## BaYScZrO6 (No. 2)
ML-r²SCAN results
estimated band gap: 4.32 eV

## InCrSe2 (No. 160)
ML-r²SCAN results
estimated band gap: 0.04 eV

## V5Rh6Ge (No. 71)
ML-r²SCAN results
estimated band gap: 0.00 eV

## Mg4MnNb3N8 (No. 166)
ML-r²SCAN results
estimated band gap: 0.00 eV

## YMg2Sn2 (No. 63)
ML-r²SCAN results
estimated band gap: 0.00 eV

## Hf5BN4 (No. 87)
ML-PBEsol results
estimated band gap: 0.00 eV

## Zn6Sb2AsN9 (No. 36)
ML-r2SCAN+rVV10 results
estimated band gap: 1.17 eV

## MgSi2Se5 (No. 2)
ML-r2SCAN+rVV10 results
estimated band gap: 2.20 eV

## In5GaBi2 (No. 55)
ML-r2SCAN+rVV10 results
estimated band gap: 0.00 eV

## P4O5 (No. 87)
ML-r²SCAN results
estimated band gap: 2.77 eV

## Cu2NiIn (P4mm)
ML-r²SCAN results
estimated band gap: 0.00 eV

## PtThTe (No. 129)
ML-r2SCAN+rVV10 results
estimated band gap: 0.00 eV

## BaAs (No. 187)
ML-r2SCAN+rVV10 results
estimated band gap: 0.33 eV

## Ra2GdAg5S6 (No. 10)
ML-r²SCAN results
estimated band gap: 1.62 eV

## Sc12PdPt6 (No. 204)
ML-r²SCAN results
estimated band gap: 0.00 eV

## GeSn2O6 (No. 9)
ML-r2SCAN+rVV10 results
estimated band gap: 1.94 eV